Thanks — so LaRh3Si has an ML-estimated Debye θ of 202 K, right?